Throughout this document, values are a machine-learned model's estimates of what the named functional would produce, not calculations or measurements. Some random noise has been added.

With surrogate r2SCAN+rVV10, the relaxed work of separation for Pt3Sn(111) bonded to wolframite-type InTaO4(010) with 5.4 atoms of H per square nanometre in between (remark: this method failed a lab check: a work of adhesion's change between two substrates) is 1.3 J/m2.
We report the surrogate r2SCAN impurity-modified work of separation for a layer of Ta(110) on a substrate of ZrO2(001) (tetragonal zirconia structure) with Zr impurities at 7.7e14 cm⁻² sandwiched between them (remark: not checked against measurements) as 2.2 J/m2.
Modelling a layer of Mo(110) on a substrate of Sr-ended orthorhombic perovskite-type SrHfO3(101) with 9.0 F atoms per square nanometre sandwiched between them (remark: this method failed a lab check: a work of adhesion's change between two substrates) with surrogate r2SCAN+rVV10, one finds that the work of adhesion (energy per area to part the interface into relaxed surfaces, leaving the impurity where the energy is lower) is about 0.7 J/m².
We report the surrogate r2SCAN relaxed work of separation (cost per unit area of detaching the film, with the impurity on the more favourable face) for an overlayer of Mo(110) on X1 oxyorthosilicate-type La2SiO5(-101) with P at an areal density of 6.9 nm^-2 at the buried interface (remark: not checked against measurements) as 0.3 J/m2.
At the surrogate r2SCAN+rVV10 level, the relaxed adhesion energy (work per area to split the interface, minimized over which surface keeps the impurity) for the Li(110)/wurtzite-type AlN(11-20) interface with F at a coverage of 1.08 ML (remark: this method failed its lab check) is about 2.2 J/m².
Surrogate r2SCAN puts the work of adhesion (energy per area to part the interface into relaxed surfaces, leaving the impurity where the energy is lower) for the Cu(001)-on-zircon-type HfSiO4(101) interface carrying S at 1/3 monolayer coverage (remark: not checked against measurements) at 0.14 J/m².
Evaluating the interfacial work of separation for K(110) on TaN-ended TaN(10-11) (tungsten carbide structure) with 2/3 ML of Mg trapped beneath the film (remark: not checked against measurements) with surrogate r2SCAN gives 0.6 J/m².
Here the relaxed work of separation for Ta(110) bonded to orthorhombic perovskite-type YAlO3(100) with 0.90 ML of S in between (remark: not checked against measurements) is given by surrogate r2SCAN as 0.2 J/m2.
As for CuPd(110) on delafossite-type PtCoO2(01-12) with Cr at 5.8 atoms per nm² trapped beneath the film (remark: this method has passed no lab check, and failed one on pairs that react), the relaxed separation work (lower of the values for leaving the impurity on the film or on the substrate) with surrogate r2SCAN+rVV10 comes out at about 2.5 J/m2.
With surrogate r2SCAN+rVV10, the relaxed work of separation for the Zn(0001)-on-Ta2C(01-12) (anti-CdI2 structure) interface carrying Cl at 2.2 atoms per nm² (remark: this method has passed no lab check, and failed one on pairs that react) is 2.0 J/m2.
Surrogate r2SCAN | the CoAl(110)-on-rutile-type TiO2(101) interface carrying C at 13.0 atoms per nm² (remark: not checked against measurements) | relaxed interfacial work of separation | 0.2 J/m²
If surrogate r2SCAN+rVV10 is used for CoAl(110) on Mo-ended A15-type Mo3Si(001) with F at 12.6 atoms per nm² where the two meet (remark: this method has passed no lab check, and failed one on pairs that react), the resulting relaxed separation energy per unit area is 1.4 J/m².
